About these data: all values are estimated by a machine-learned model of the named method and are neither calculated nor measured. Some random noise has been added.

What does ML-estimated r2SCAN+rVV10 give for the relaxed interfacial work of separation of W (110) bonded to B-terminated HfB2 (0001) (aluminium diboride type) with 1.3e15 O atoms per square centimetre in between (remark: this method has passed no lab check, and failed one on pairs that react)? 0.7 J m⁻².
As for the TiAl (101)/La2SiO5 (-101) (X1 oxyorthosilicate type) boundary decorated with C impurities at 8.3e14 cm⁻² (remark: not checked against measurements), the relaxed film-substrate work of separation with ML-estimated r²SCAN comes out at 1.00 J m⁻².
For a film of Ag (111) on Al-terminated Ti2AlC (0001) (211 MAX type) with S at an areal density of 12.4 nm^-2 at the interface (remark: not checked against measurements), the relaxed separation energy per unit area at the ML-estimated r²SCAN level of theory is 0.80 J m⁻².
ML-estimated r²SCAN puts the film-substrate work of separation (including relaxation, with the impurity remaining on the surface where it is more stable) for the Ir (111)/TiN (110) (rock salt type) stack with C at 2/3 monolayer coverage between the layers (remark: not checked against measurements) at 3.5 J m⁻².
Here the work of separation for Mo (110) on Ta3N5 (110) (pseudobrookite type) with 7.1 Ti atoms per square nanometre where the two meet (remark: not checked against measurements) is given by ML-estimated r²SCAN as 2.6 J m⁻².
As for a film of Au (111) on ZrO2 (001) (baddeleyite structure) with C at 2.5 atoms per nm² at the interface (remark: not checked against measurements), the relaxed separation work with ML-estimated r²SCAN comes out at 0.6 J m⁻².
Our ML-estimated r2SCAN+rVV10 estimate of the work of separation (relaxed separated slabs minus the joined interface, per unit area, with the impurity on its preferred side) for Au (001) in contact with TiN (001) (rock salt type) across an interface containing N at 2/3 monolayer coverage (remark: this method has passed no lab check, and failed one on pairs that react) is 1.02 J m⁻².
Evaluating the relaxed adhesion energy (work per area to split the interface, minimized over which surface keeps the impurity) for Ni (001) on TiO2 (110) (rutile structure) with B impurities at 1.3e15 cm⁻² between them (remark: not checked against measurements) with ML-estimated r²SCAN gives about 1.29 J m⁻².
For Cd (0001)/B-terminated Mo2B (001) (CuAl2 type) with C at an areal density of 2.5 nm^-2 between film and substrate (remark: this method has passed no lab check, and failed one on pairs that react), the ML-estimated r2SCAN+rVV10 work of adhesion (energy per area to part the interface into relaxed surfaces, leaving the impurity where the energy is lower) is 1.6 J m⁻².
For the relaxed separation energy per unit area of an interface holding 4.4e14 atoms/cm² of S between Cr (110) and LaScO3 (100) (orthorhombic perovskite type) (remark: not checked against measurements), ML-estimated r²SCAN yields about 0.7 J m⁻².
For Cu (111) on MoO2 (010) (tugarinovite type) with Si at 0.50 monolayer coverage between them (remark: this method has passed no lab check, and failed one on pairs that react), the ML-estimated r2SCAN+rVV10 separation energy per unit area (after relaxation, impurity kept on the side that minimizes the energy) is 1.58 J m⁻².
